- Sc3Au (P63/mmc, hexagonal): ML-r2SCAN incompressibility 77 GPa